Estimates for ideal, clean interfaces

Task: estimate the estimated r²SCAN+rVV10 result for Pb(001) on MgF2(100) (rutile structure) (remark: this method failed a lab check: a work of adhesion's change between two substrates).
Answer: work of separation 0.28 J/m²

Q: What does estimated r²SCAN+rVV10 give for a cubic TaN(100)/Ho(0001) junction?
A: The work of separation is 2.91 J/m².

Task: estimate the estimated r²SCAN+rVV10 result for a ThOTe(001)/ZnAl2O4(100) junction.
Answer: work of separation 1.3 J/m²

Q: What does estimated r²SCAN+rVV10 give for a Hf5Te4(100)/MgI2(0001) junction (remark: this method failed a lab check: work of separation)?
A: The work of separation is 0.18 J/m².